These calculated values have been blurred a little, so none is exact

We ran approximate DFT-HSE06 on P on Si's site next to S on C's site in 4H-SiC (space group P63mc) and found that its association energy for P_{Si} (q = +1) + S_{C} (q = +2) ⇌ (P_{Si}-S_{C}) (q = +3) (positive = bound) is -1.47 eV.